Machine-learning estimates, not calculations

ML-predicted HSE gives the lithium–tellurium complex (Li_Hf–Te_O) in monoclinic HfO₂ in P2₁/c a pairing energy (energy released on pairing) for E_F at midgap of 2.04 eV.